Neural-network predictions for materials that may not exist (not calculations)

With ML-DFT (r2SCAN), we obtain for Fe₂CoRhO (P4/mmm, tetragonal) a predicted band gap of 0.00 eV.
With ML-DFT (r2SCAN), we obtain for Er₂W₃Sn₄ (P2₁/c, monoclinic) a shear modulus of 60 GPa.
With ML-DFT (r2SCAN), we obtain for Os₃Cu₂Ge₂Si (P4̄n2, tetragonal) (temperature: 300) a mean lattice thermal conductivity with one isotope of each element at 300 K by the Boltzmann equation in r2SCAN of 1.89 W/(m K).
With ML-hybrid DFT (HSE06), we obtain for Ni₅Sn₃Sb₈Te₂O₂₁ (P1̄, triclinic) a predicted band gap of 1.99 eV.